Rough figures, taken from calculations and perturbed at random.

The approximate r2SCAN meta-GGA functional places the unrelaxed W<sub>ad</sub> for In3Ru on amorphous HfO2 (remark: a learned potential made the glass) at 0.4 J/m².
The approximate r2SCAN+rVV10 value of the work per unit area to rigidly separate the interface for the 1L GaTe/CuZn(110) interface is 0.42 J/m².
[approximate r2SCAN meta-GGA] The unrelaxed W<sub>ad</sub> for a-SiO<sub>2</sub> covered by BaCo (remark: a learned potential made the glass) is 2.76 J/m².
Going by approximate r2SCAN meta-GGA, the unrelaxed W<sub>ad</sub> for a-ZrO<sub>2</sub> covered by crystalline Rh (remark: a learned potential made the glass) should be 1.39 J/m².
With approximate r2SCAN meta-GGA, the unrelaxed W<sub>ad</sub> for a-ZrO<sub>2</sub> covered by Al<sub>3</sub>Co (remark: a learned potential made the glass) is about 2.39 J/m².
The work per unit area to rigidly separate the interface that approximate r2SCAN+rVV10 assigns to monolayer MoSSe (S side down) on VTe2 is 0.0 J/m².
Based on approximate r2SCAN+rVV10, the work per unit area to rigidly separate the interface for monolayer WSe2 on Cu(111) is estimated at 0.34 J/m².
Approximate r2SCAN meta-GGA predicts the unrelaxed W<sub>ad</sub> for crystalline MoW on amorphous ZrO2 with 2 O/nm² between them (remark: a learned potential made the glass) to be 4.0 J/m².
